Approximate values: calculated results with some random noise added.

In the case of the hydrogen interstitial defect at the interface formed by Si0.75Ge0.25 on the (110) face of silicon (sheet concentration of 1.19×10¹⁴ atoms/cm²) (remark: the alloy is an ordered stand-in), the impurity energy at the interface relative to the Si interior from approximate r²SCAN is about 0.01 eV.
Approximate HSE puts the impurity energy at the interface relative to the Si interior for interstitial Li at the Ge/Si(111) interface (sheet concentration of 1.95×10¹⁴ atoms/cm²) at about 0.17 eV.
Density functional theory with approximate r²SCAN puts the interface segregation energy with respect to a bulk-like site in Si0.5Ge0.5 for Si0.5Ge0.5 on Ge(001) with a substitutional Al impurity (Ge or Si site) at the interface (sheet concentration of 1.55×10¹⁴ atoms/cm²) (remark: the alloy is an ordered stand-in) at -0.3 eV.
In the approximate r²SCAN description of beryllium sitting on gallium or indium sites where the In0.25Ga0.75As layer meets the underlying GaAs(001) (sheet concentration of 1.56×10¹⁴ atoms/cm²), the interface segregation energy with respect to a bulk-like site in In0.25Ga0.75As is -0.05 eV.
The approximate HSE number for the interface segregation energy with respect to a bulk-like site in In0.5Al0.5As of Mn in place of Al or In at the interface of In0.5Al0.5As on InP(001) (1.43×10¹⁴ per cm²) is about 0.05 eV.
For Si0.5Ge0.5 on (111) Si with P substitution for either Ge or Si at the interface (sheet concentration of 1.95×10¹⁴ atoms/cm²) (remark: the alloy is an ordered stand-in), the impurity energy at the interface relative to the Si interior expected from approximate r²SCAN is -0.01 eV.
Question: For Sb substituting for N at the In0.25Ga0.75N/GaN(0001) heterointerface (sheet concentration of 0.71×10¹⁴ atoms/cm²), what is the interface segregation energy with respect to a bulk-like site in GaN in approximate r²SCAN? Answer: -0.8 eV.
Note that the approximate r²SCAN interface segregation energy with respect to a bulk-like site in Al0.25Ga0.75N for indium sitting on aluminum or gallium sites where the Al0.25Ga0.75N layer meets the underlying GaN(0001) (sheet concentration of 0.71×10¹⁴ atoms/cm²) is 0.12 eV.
The impurity energy at the interface relative to the Si interior for Si0.5Ge0.5 on (111) Si with C substitution for either Ge or Si at the interface (sheet concentration of 0.65×10¹⁴ atoms/cm²) (remark: the alloy is an ordered stand-in), according to approximate r²SCAN, is about 0.0 eV.
Within the approximate r²SCAN approximation, the interface segregation energy with respect to a bulk-like site in Si0.5Ge0.5 for the hydrogen interstitial defect at the interface formed by Si0.5Ge0.5 on the (111) face of silicon (sheet concentration of 1.95×10¹⁴ atoms/cm²) (remark: the alloy is an ordered stand-in) takes the value 0.00 eV.
The value we adopt for the approximate r²SCAN impurity energy at the interface relative to the Ge interior of Ga in place of Ge or Si at the interface of Ge on Si(110) (0.8×10¹⁴ per cm²) is about 0.08 eV.
Question: For substitutional Te on Ge or Si sites at the Ge/Si(110) interface (sheet concentration of 0.8×10¹⁴ atoms/cm²), what is the impurity energy at the interface relative to the Si interior in approximate r²SCAN? Answer: about -0.12 eV.
